Estimated by a model fitted to DFT

{"formula": "diamond", "case": "Zn on the C sublattice paired with a single Li interstitial at nearest-neighbour distance", "xc": "ML-predicted HSE06", "binding energy at E_F = the valence band's top [eV]": 1.39}
{"formula": "HfZrO4", "sg": "Pc", "case": "substitutional Sc on the Hf site adjacent to La occupying one Hf site, an ordered alloy", "xc": "surrogate HSE06", "binding energy (positive if they attract) (La_Hf(0) + Sc_Hf(0) → La_Hf–Sc_Hf(0)) [eV]": 1.01}
{"formula": "α-GaN", "case": "nearest-neighbour pair of the Y_Ga substitutional defect and Mn on the Ga sublattice", "xc": "estimated HSE06", "binding energy (positive if they attract) (Fermi level at mid-gap) [eV]": 0.24}
{"formula": "silicon", "case": "interstitial Si next to interstitial Si", "xc": "estimated HSE06", "binding energy (positive if they attract) (Si_i(0) + Si_i(0) → Si_i–Si_i(0)) [eV]": 3.64}
{"formula": "o-HfO2", "sg": "Pca21", "case": "As on O's site next to Mg on Hf's site", "xc": "ML-estimated HSE06", "pair binding energy (As_O(+5) + Mg_Hf(-2) → As_O–Mg_Hf(+3)) [eV]": 3.74}
{"formula": "monoclinic ZrO2", "sg": "P21/c", "case": "complex of substitutional scandium on the zirconium sublattice and silicon substituting for oxygen", "xc": "estimated HSE06", "stabilization energy of the pair in Sc_Zr(-1) + Si_O(+2) → Sc_Zr–Si_O(+1) [eV]": 1.08}
{"formula": "4H-SiC", "case": "Cd_Si substitutional defect paired with an interstitial K atom at nearest-neighbour distance", "xc": "ML-predicted HSE06", "pair binding energy for a Fermi level at the valence band's top [eV]": 0.26}
{"formula": "wurtzite ZnO", "case": "Ni atom occupying a Zn site beside Li on the Zn site", "xc": "estimated HSE06", "complex binding energy for total charge +1 [eV]": 0.86}
{"formula": "zinc-blende CdTe", "case": "P_Cd-S_Te complex", "xc": "surrogate HSE06", "energy gain upon P_Cd(-1) + S_Te(0) → P_Cd–S_Te(-1) [eV]": 0.3}
{"formula": "alpha-Al2O3", "sg": "R-3c", "case": "C_Al substitution paired with lithium at an aluminum site", "xc": "surrogate HSE06", "energy lowering upon pairing, C_Al(+1) + Li_Al(-2) → C_Al–Li_Al(-1) [eV]": 1.63}
{"formula": "SiGe, ordered as zinc blende (the real alloy is random)", "case": "nearest-neighbor pair of Sn in place of one Si atom and P in place of one Ge atom", "xc": "ML-predicted HSE06", "E_B (neutral) [eV]": 0.29}
{"formula": "molybdenite (MoS2)", "sg": "P63/mmc", "case": "Ca at a Mo site paired with Ca on the Mo site", "xc": "ML-predicted HSE06", "binding energy for E_F pinned at the conduction band's bottom [eV]": -1.02}